Estimates from a network trained on simulations

[ML-HSE06 hybrid DFT] orthorhombic InGaS [Cmcm, orthorhombic]: predicted band gap = 0.00 eV
[ML-HSE06 hybrid DFT] orthorhombic Mg₅Ge₂N₆ [C222, orthorhombic]: predicted band gap = 3.17 eV
[ML-GW (G0W0@HSE06)] tetragonal ZnIn₂SnP₄ [I4̄2m, tetragonal]: predicted band gap = 1.67 eV
[ML-HSE06 hybrid DFT] monoclinic KLa₂NbO₆ [P2₁/c, monoclinic]: predicted band gap = 5.14 eV
[ML-HSE06 hybrid DFT] triclinic Tc₁₀H₁₁ClN₃O₄P [P1̄, triclinic]: predicted band gap = 1.63 eV
[ML-DD-r2SCANH] cubic RbSm₃F₁₀ [Fm3̄m, cubic] (remark: 4f levels left out): predicted band gap = 11.21 eV
[ML-HSE06 hybrid DFT] triclinic K₃RbGd₃Ag₂Br₁₅ [P1̄, triclinic]: predicted band gap = 4.18 eV
[ML-HSE06 hybrid DFT] AlGeBi [P1]: predicted band gap = 0.00 eV
[ML-HSE06+D3] trigonal Bi₃RhAl₂Mo₂Se₁₃ [P312, trigonal]: predicted band gap = 1.04 eV
[ML-HSE06 hybrid DFT] monoclinic Nb₁₅In₅Ni₁₈TeSe₈ [C2/m, monoclinic]: predicted band gap = 0.00 eV
[ML-HSE06 hybrid DFT] orthorhombic SrLuON [Pbcm, orthorhombic]: predicted band gap = 2.39 eV
[ML-HSE06 hybrid DFT] triclinic Cs₃Rb₂Pr₅Cd₅Se₁₅ [P1̄, triclinic] (remark: 4f levels left out): predicted band gap = 2.62 eV
[ML-G0W0 with spin-orbit coupling] Mg3CrN4 [I-42m]: predicted band gap = 2.96 eV
[ML-HSE06 hybrid DFT] triclinic B₂₆H₁₀F₈ [P1̄, triclinic]: predicted band gap = 4.07 eV
[ML-HSE06 hybrid DFT] monoclinic Ti₁₅NiSeS₃ [C2/m, monoclinic]: predicted band gap = 0.00 eV
[ML-HSE06 hybrid DFT] rhombohedral MgMn₂F₆ [R3̄, rhombohedral]: predicted band gap = 5.19 eV
[ML-HSE06 hybrid DFT] orthorhombic CaGa₄O₇ [Pnma, orthorhombic]: predicted band gap = 4.50 eV
[ML-HSE06 hybrid DFT] AgScP2Se6 [P-31c]: predicted band gap = 2.48 eV
[ML-HSE06 hybrid DFT] triclinic La₁₁ZnSnGe₆ [P1̄, triclinic]: predicted band gap = 0.00 eV
[ML-HSE06 hybrid DFT] CsMgScS3 [Cmcm]: predicted band gap = 3.37 eV
[ML-HSE06 hybrid DFT] orthorhombic SrZn₂As₂ [Fddd, orthorhombic]: predicted band gap = 1.02 eV
[ML-HSE06+D3] trigonal GeSb₄S₇ [P3̄m1, trigonal]: predicted band gap = 0.64 eV
[ML-HSE06 hybrid DFT] C11H12I2O3Se [P-1]: predicted band gap = 3.24 eV
[ML-HSE06 hybrid DFT] cubic BaCa₃TiAs₄ [P4̄3n, cubic]: predicted band gap = 1.91 eV